Estimated by a model fitted to DFT

* Ga(001)/Al5C3N(0001) interface: ML-r²SCAN+rVV10 (remark: this method failed a lab check: work of separation) work of separation 0.8 J/m²
* Sb(0001)/CaF2(110) interface: ML-r²SCAN+rVV10 (remark: this method failed a lab check: work of separation) work of separation 0.26 J/m²
* P-4m2 AlInP2(112) [zincblende (110)] on I41/amd TiO2(112): ML-r²SCAN+rVV10 work of separation 0.54 J/m²
* SrSnO3(101)/RbAu(100) interface: ML-r²SCAN+rVV10 work of separation 1.23 J/m²
* P4/mcc NbTe4(100) on R-3m KTbS2(0001): ML-r²SCAN+rVV10 (remark: this method failed a lab check: work of separation) work of separation 0.31 J/m²
* P4/mbm Ta3B2(111) on Pmmn Cu3Ge(001): ML-r²SCAN+rVV10 work of separation 4.02 J/m²
* Ca(001)/TaN-ended Ta2N(10−11) stack: ML-r²SCAN+rVV10 (remark: this method has passed no lab check, and failed one on pairs that react) work of separation 1.91 J/m²
* P63/mmc Mg(10-11) on I41/amd ZrSiO4(110): ML-r²SCAN+rVV10 (remark: this method failed a lab check: work of separation) work of separation 1.12 J/m²
* Fm-3m Ag(110) on Pm-3m SrHg(111): ML-r²SCAN+rVV10 work of separation 1.6 J/m²
* P21/c Pt5Se4(001) on Fm-3m Ir(111): ML-r²SCAN+rVV10 work of separation 2.31 J/m²
* P4/mmm FePt(101) on Fm-3m YB12(111): ML-r²SCAN+rVV10 work of separation 4.92 J/m²
* Bi2Ir2O7(111)/Al(111) interface: ML-r²SCAN+rVV10 work of separation 3.08 J/m²
* BaAg2(011)/Mo(100) interface: ML-r²SCAN+rVV10 work of separation 2.11 J/m²
* BaAg2(011)/TaRu(101) interface: ML-r²SCAN+rVV10 work of separation 2.07 J/m²
* Ta(110)/BaAg2(112) interface: ML-r²SCAN+rVV10 work of separation 2.18 J/m²
* TiN(001) on Pd2Si(10−11) (Fe2P structure): ML-r²SCAN+rVV10 (remark: this method has passed no lab check, and failed one on pairs that react) work of separation 1.59 J/m²
* P21/c MoO2(100) on P63/mmc Al5C3N(0001): ML-r²SCAN+rVV10 (remark: this method failed a lab check: work of separation) work of separation 1.52 J/m²
* ScNbO4(010)/BAs(110) interface: ML-r²SCAN+rVV10 work of separation 0.55 J/m²
* Pm-3m YbIn(100) on I41/a CaMoO4(001): ML-r²SCAN+rVV10 (remark: this method failed a lab check: work of separation) work of separation 1.63 J/m²
* P4/mmm Sr2Nb5O9(001) on P6/mmm ScB2(11-20): ML-r²SCAN+rVV10 work of separation 2.02 J/m²
* Fm-3m Au(111) on R-3m Bi2Te3(0001): ML-r²SCAN+rVV10 (remark: this method failed a lab check: work of separation) work of separation 0.69 J/m²
* Bi2Ir2O7(110)/ScB12(110) interface: ML-r²SCAN+rVV10 work of separation 3.5 J/m²
* Li(110) on LaOCl(001) (matlockite structure): ML-r²SCAN+rVV10 (remark: this method failed a lab check: a work of adhesion's change between two substrates) work of separation 0.46 J/m²
* I41md TaAs(001) on I-42m Cu2CdGeTe4(110): ML-r²SCAN+rVV10 (remark: this method failed a lab check: work of separation) work of separation 2.75 J/m²
* MgPd(111)/TaN(10-10) (P-6m2) interface: ML-r²SCAN+rVV10 work of separation 1.86 J/m²
* Sn(100)/AgAlSe2(101) interface: ML-r²SCAN+rVV10 (remark: this method failed a lab check: work of separation) work of separation 0.66 J/m²
* Si3Ge(210) [diamond structure (310)]/KLaS2(10-14) interface: ML-r²SCAN+rVV10 work of separation 0.69 J/m²
* V3B4(001)/TaB2(10-11) interface: ML-r²SCAN+rVV10 work of separation 4.36 J/m²
* TiSe2(0001)/MnBi(10-10) interface: ML-r²SCAN+rVV10 work of separation 0.36 J/m²
* MnIr(101)/Pd13Te3(111) interface: ML-r²SCAN+rVV10 work of separation 3.39 J/m²
* TiGe2(010)/InP(111)A interface: ML-r²SCAN+rVV10 (remark: this method failed a lab check: work of separation) work of separation 1.57 J/m²
* Pm-3m ScAl3(110) on P-3m1 CaCd2Sb2(0001): ML-r²SCAN+rVV10 (remark: this method failed a lab check: work of separation) work of separation 1.47 J/m²